Machine-learning estimates, not calculations

Within ML-r2SCAN+rVV10, Co₂AlSi₂(0001) with a NbSe₂(0001) overlayer is found to have a work per unit area to separate the interface into two free surfaces of 0.85 J m⁻².
Within ML-r2SCAN+rVV10, FePt(101) with a Ta₂N(112̄1̄) overlayer is found to have a work per unit area to separate the interface into two free surfaces of 4.03 J m⁻².